Learned estimates of DFT results for possibly hypothetical materials (not calculations)

| formula | space group | theory | remark | result |
|---|---|---|---|---|
| amorphous (La2O3)0.212(MgO)0.412(TiO2)0.376 | - | ML-r²SCAN | a learned potential made the glass | ε(0) 20.2 |
| ClO2Sb | #15 | ML-r2SCAN+rVV10 | - | formation energy per atom -1.26 eV atom⁻¹ |